formula, space group, system, method, remark, transition level ε(0/-1) measured from the VBM [eV]
Al11 N1 O15, "P1, no. 1", point defect C_N, ML-r2SCAN with HSE06 band edges, further charges may be stable, 3.26
rubidium platinum sulfide RbPt2S3, "R-3m, no. 166", point defect P_S, ML-r2SCAN with HSE06 band edges, further charges may be stable, 1.29
SrLaMgTaO6, Pc, Cu on Mg's site, ML-HSE06, further charges may be stable, 3.48
Cd1 Cu2 Ge1 Te4, "I-42m, no. 121", point defect N_Te, ML-DD-RSH-CAM, further charges may be stable, 0.04
potassium lithium gallium arsenide K2LiGaAs2, "Cmce, no. 64", point defect Vac_Li, ML-HSE06, further charges may be stable, 0.07
zinc oxide ZnO, "P63mc, no. 186", point defect Pm_Zn, ML-PBE0, further charges may be stable; 4f levels left out, 3.57
As1 P3 Sn2 Zn2, "C2, no. 5", point defect O_As, ML-HSE06, further charges may be stable, 0.89
Ba4In2Te2Se5, P4/mbm, Mg on In's site, ML-r2SCAN+rVV10 with HSE06 band edges, further charges may be stable, 0.37
I1 La1 O9 V2, "Pbcm, no. 57", point defect N_O, ML-r2SCAN with HSE06 band edges, further charges may be stable, 1.92
Cu2BeSnSe4, I-4, Al on Sn's site, ML-HSE06, further charges may be stable, 0.05
beryllium arsenide BeAs2, "C2/c, no. 15", point defect C_As, ML-r2SCAN with HSE06 band edges, further charges may be stable, 0.01
MgSnN2, Pna21, C on N's site, ML-r2SCAN with HSE06 band edges, further charges may be stable, 1.69